Surrogate-model predictions

Within ML-estimated r2SCAN+rVV10, the FeRh(110)/RuSb2(010) interface (remark: this method failed a lab check: work of separation) is found to have a work of separation of 2.2 J/m².
the Cu2ZnGeSe4(101)/ZnGeAs2(101) interface was studied in ML-estimated r2SCAN+rVV10, where its work of separation equals 0.9 J/m².
Within ML-estimated r2SCAN+rVV10, Fm-3m InTe(111) on P6322 Ni3N(0001) is found to have a work of separation of 2.1 J/m².
the Hf(0001)/TaSb2(10-1) interface was studied in ML-estimated r2SCAN+rVV10, where its work of separation equals 2.4 J/m².
the Cu3Au(110)/Cu3Sn(100) interface was studied in ML-estimated r2SCAN+rVV10, where its work of separation equals 2.5 J/m².
the RuAl(100)/Pt2B(0001) interface was studied in ML-estimated r2SCAN+rVV10, where its work of separation equals 4.1 J/m².
the TaAs2(20-1)/IrO2(100) interface was studied in ML-estimated r2SCAN+rVV10, where its work of separation equals 2.5 J/m².
the CoGe(001)/La2BiO2(101) interface was studied in ML-estimated r2SCAN+rVV10, where its work of separation equals 2.1 J/m².
Within ML-estimated r2SCAN+rVV10, the La2O2Te(101)/Nd2O2Se(0001) interface is found to have a work of separation of 0.9 J/m².
Rh(111) on Ca-ended CaTiO3(010) (orthorhombic perovskite structure) was studied in ML-estimated r2SCAN+rVV10 (remark: this method failed a lab check: a work of adhesion's change between two substrates), where its work of separation equals 1.2 J/m².
Within ML-estimated r2SCAN+rVV10, the LaN(100)/cubic CuI(100) interface is found to have a work of separation of 1 J/m².
the Ag(111)/LaMg(110) interface was studied in ML-estimated r2SCAN+rVV10, where its work of separation equals 2 J/m².
Within ML-estimated r2SCAN+rVV10, the TaRu(111)/Ta3B2(111) interface is found to have a work of separation of 4.8 J/m².
Within ML-estimated r2SCAN+rVV10, the NiWO4(120)/NaMgF3(010) interface is found to have a work of separation of 1.2 J/m².
the CoPt(100)/c-BN(110) interface was studied in ML-estimated r2SCAN+rVV10 (remark: this method failed a lab check: work of separation), where its work of separation equals 2.8 J/m².
the Cu2ZnSnSe4(100)/SiSe2(110) interface was studied in ML-estimated r2SCAN+rVV10, where its work of separation equals 0.2 J/m².